Neural-network predictions for real and hypothetical materials:

Within ML-r²SCAN+U shifted to the HSE06 gap, lithium iron(III) phosphate (#86) is found to have a n(0) of 1.74.

Ra3Er2O5Br2 (Pnnm) was studied in ML-r²SCAN shifted to the HSE06 gap, where its n(0) equals 1.90.

USc2Zn3O9 (#164) was studied in ML-r²SCAN shifted to the HSE06 gap, where its n(0) equals 2.03.

ScSi3N5 (#19) was studied in ML-r²SCAN shifted to the HSE06 gap, where its n(0) equals 2.14.

KCuHf2Se5 (Cmcm) was studied in ML-r²SCAN shifted to the HSE06 gap, where its n(0) equals 2.84.

CaBr2·H2O (#62) was studied in ML-r²SCAN+rVV10 shifted to the HSE06 gap, where its n(0) equals 1.76.

TlNa2Br3 (#26) was studied in ML-r²SCAN+rVV10 shifted to the HSE06 gap, where its n(0) equals 1.91.

Within ML-r²SCAN+rVV10 shifted to the HSE06 gap, H9Se9Cl5O (#2) is found to have a n(0) of 2.23.

Within ML-r²SCAN+U shifted to the HSE06 gap, Mn3Ti2IrP6Se24 (#1) is found to have a n(0) of 3.21.

C17H17BrFNbO3 (P-1) was studied in ML-r²SCAN+rVV10 shifted to the HSE06 gap, where its n(0) equals 1.85.

zinc pyroarsenate (#15) was studied in ML-r²SCAN shifted to the HSE06 gap, where its n(0) equals 1.79.

Within ML-r²SCAN+rVV10 shifted to the HSE06 gap, KRb3Cu2HgAs6 (C2) is found to have a n(0) of 2.88.

K3Na(SO4)2 (P-3m1) was studied in ML-r²SCAN shifted to the HSE06 gap, where its n(0) equals 1.532.

VTaSm15H22O7 (#4) was studied in ML-r²SCAN+rVV10 shifted to the HSE06 gap, where its n(0) equals 2.70.

Within ML-r²SCAN+U shifted to the HSE06 gap, OsTi2LaK2O9 (#164) is found to have a n(0) of 2.56.

Within ML-r²SCAN+rVV10 shifted to the HSE06 gap, Sb3As3H8N16O8 (#5) is found to have a n(0) of 1.90.

silver metaniobate (#8) was studied in ML-r²SCAN shifted to the HSE06 gap, where its n(0) equals 2.29.

V3O2I6 (#2) was studied in ML-r²SCAN+U shifted to the HSE06 gap, where its n(0) equals 2.58.

Within ML-r²SCAN+rVV10 shifted to the HSE06 gap, CoVRb2Te2Se2 (#12) is found to have a n(0) of 2.82.

Within ML-r²SCAN+U+rVV10 shifted to the HSE06 gap, nickel hexafluoroantimonate (#2) is found to have a n(0) of 1.523.

FeLi6H8 (#139) was studied in ML-r²SCAN+U shifted to the HSE06 gap, where its n(0) equals 1.84.

Pb2LuAl3O8 (Pn-3m) was studied in ML-r²SCAN shifted to the HSE06 gap, where its n(0) equals 1.90.

In2MnBr8 (#12) was studied in ML-r²SCAN+U+rVV10 shifted to the HSE06 gap, where its n(0) equals 1.92.

Within ML-r²SCAN shifted to the HSE06 gap+SOC, Sn2NbRb3TeSe3S6 (#143) is found to have a n(0) of 2.60.

Within ML-r²SCAN+rVV10 shifted to the HSE06 gap, F6H6Au2N4Sn (#15) is found to have a n(0) of 1.76.

Within ML-r²SCAN+rVV10 shifted to the HSE06 gap, C14H4Br10 (#2) is found to have a n(0) of 1.97.

Within ML-r²SCAN shifted to the HSE06 gap, AgAc6Li3Na2O12 (#35) is found to have a n(0) of 1.98.

Within ML-r²SCAN shifted to the HSE06 gap, Zn2Lu2O5 (#58) is found to have a n(0) of 1.92.

Within ML-r²SCAN shifted to the HSE06 gap, Sr7CaIr2Se12 (R32) is found to have a n(0) of 2.73.

Within ML-r²SCAN+rVV10 shifted to the HSE06 gap, CuAc2CsTeS3 (#63) is found to have a n(0) of 2.33.

Pt3PdSi4S4 (#146) was studied in ML-r²SCAN+rVV10 shifted to the HSE06 gap, where its n(0) equals 3.90.

Within ML-r²SCAN+U+rVV10 shifted to the HSE06 gap, SrCaCl4F16 (P422) is found to have a n(0) of 1.63.